Values estimated by a neural network for real and hypothetical materials.

When V2NiPd in P4/mmm is calculated with ML-r2SCAN, the bulk modulus B<sub>0</sub> is 191 GPa.

We ran ML-r2SCAN+U on VNiKO<sub>4</sub> in No. 62 and found that its formation energy per atom is -2.10 eV atom⁻¹.

When HoLiGe in No. 189 is calculated with ML-r2SCAN (remark: without LO-TO splitting), the highest-frequency Γ mode without LO–TO splitting is 400 1/cm.

When Ag(001) on C-ended MoC(0001) (tungsten carbide structure) is calculated with ML-r2SCAN+rVV10 (remark: this method failed a lab check), the work of separation is 2.71 J m⁻².